Learned estimates of DFT results for possibly hypothetical materials (not first-principles results)

crystal  symmetry  case  functional  remark  result
PtSi on amorphous SiO2  -  -  ML-r2SCAN meta-GGA  a learned potential made the glass; this method failed a lab check  effective work function 4.52 eV
orthorhombic MgYb$_{2}$O$_{4}$  #62  -  ML-r2SCAN meta-GGA  -  CBM effective mass 26.0 m_0
cubic Fr$_{2}$CdFe(CN)$_{6}$  #225  -  ML-r2SCAN meta-GGA  -  CBM effective mass 2.32 m_0
orthorhombic Sr$_{2}$Y(CO$_{3}$)$_{2}$F$_{3}$  #60  Sr on the Y site  ML-HSE06 hybrid DFT  further charges may be stable  (0/1-) defect level above the top of the valence band 0.87 eV